According to ML-DFT-r2SCAN, the (102) surface plane of Tb2Rh3Si5 (I-42m) has a r²SCAN ΔE_ads(H) of -0.51 eV.